A fitted model's guesses for known or invented materials (not simulated directly)

With ML-r2SCAN+rVV10, we obtain for Br<sub>8</sub>Ge<sub>3</sub>Mg (R-3m) a hole effective mass of 1.82 m0. With ML-r2SCAN, we obtain for Ba3ZnRu2O9 (P63/mmc) a hole effective mass of 5.5 m0. Calculations on Ce2US6Br6 (P-1) with ML-r2SCAN+rVV10 yield a hole effective mass of 16.4 m0. With ML-r2SCAN, we obtain for AsBaIrO<sub>6</sub> (P312) a hole effective mass of 3.5 m0. With ML-r2SCAN, we obtain for Gd<sub>12</sub>S<sub>28</sub>Si<sub>4</sub>Sn (P6<sub>3</sub>/mcm) a hole effective mass of 3.08 m0. With ML-r2SCAN+rVV10, we obtain for BeMgTe<sub>2</sub> (Pmn2<sub>1</sub>) a hole effective mass of 0.57 m0. With ML-r2SCAN+rVV10, we obtain for BaHfRaS<sub>3</sub>Se (P-1) a hole effective mass of 1.02 m0. Calculations on Mg2Sc6Ti3BeO18 (P-1) with ML-r2SCAN yield a hole effective mass of 5.8 m0. With ML-r2SCAN+rVV10, we obtain for Se<sub>12</sub>Te<sub>17</sub> (P1) a hole effective mass of 1.28 m0. Calculations on sodium chlorate (P-43m) with ML-r2SCAN yield a hole effective mass of 5.6 m0. With ML-r2SCAN+rVV10, we obtain for K2LiBi (Cmcm) a hole effective mass of 2.34 m0. Calculations on C<sub>32</sub>H<sub>26</sub>O<sub>6</sub> (P-1) with ML-r2SCAN+rVV10 yield a hole effective mass of 8.0 m0. With ML-r2SCAN, we obtain for BaMg3Nb2InN7 (Imm2) a hole effective mass of 1.85 m0. With ML-r2SCAN, we obtain for Ca<sub>5</sub>GeP<sub>2</sub> (P2<sub>1</sub>/c) a hole effective mass of 1.16 m0. With ML-r2SCAN+U, we obtain for CCaMnTiO6 (P21) a hole effective mass of 9.8 m0. Calculations on F<sub>6</sub>FeInRb (Imma) with ML-r2SCAN yield a hole effective mass of 22.2 m0. With ML-r2SCAN+rVV10, we obtain for C11H13As2Te2PS (P-1) a hole effective mass of 4.3 m0. Calculations on C<sub>12</sub>H<sub>8</sub>Rb<sub>6</sub>O<sub>2</sub>S<sub>2</sub> (P-1) with ML-r2SCAN+rVV10 yield a hole effective mass of 7.6 m0. With ML-r2SCAN, we obtain for CsH<sub>3</sub>KLi (P2<sub>1</sub>/m) a hole effective mass of 2.58 m0. Calculations on Cl<sub>4</sub>Cu<sub>2</sub>KLi (I222) with ML-r2SCAN+rVV10 yield a hole effective mass of 1.25 m0. Calculations on C13H11NO (P1) with ML-r2SCAN+rVV10 yield a hole effective mass of 7.8 m0. With ML-r2SCAN+rVV10, we obtain for C<sub>4</sub>H<sub>12</sub>N<sub>2</sub>S<sub>8</sub>P<sub>2</sub>Zn<sub>2</sub> (Cc) a hole effective mass of 5.5 m0. Calculations on C<sub>13</sub>H<sub>15</sub>Fe<sub>2</sub>O<sub>6</sub>PS<sub>2</sub> (P-1) with ML-r2SCAN+rVV10 yield a hole effective mass of 25.5 m0. Calculations on Br<sub>2</sub>Cl<sub>4</sub>PtRb<sub>2</sub> (I4/mmm) with ML-r2SCAN+rVV10 yield a hole effective mass of 2.07 m0. Calculations on C<sub>10</sub>H<sub>9</sub>SrO<sub>6</sub>Zn (P-1) with ML-r2SCAN+rVV10 yield a hole effective mass of 12.0 m0. With ML-r2SCAN+U, we obtain for Al<sub>2</sub>KO<sub>6</sub>Sb (C2/m) a hole effective mass of 3.6 m0. With ML-r2SCAN+rVV10, we obtain for AgF<sub>9</sub>Mo<sub>2</sub>O<sub>2</sub> (P2/c) a hole effective mass of 18.6 m0. With ML-r2SCAN+rVV10, we obtain for RaMgSbF (Pca21) a hole effective mass of 0.71 m0. Calculations on CuFe2V3O12 (P-1) with ML-r2SCAN+U yield a hole effective mass of 8.8 m0. Calculations on F<sub>6</sub>RaZn<sub>2</sub> (P-31m) with ML-r2SCAN+U yield a hole effective mass of 6.0 m0. Calculations on La2MnCrO6 (P-1) with ML-r2SCAN+U yield a hole effective mass of 2.19 m0. Calculations on KRbMg2F6 (Pm-3m) with ML-r2SCAN yield a hole effective mass of 4.4 m0.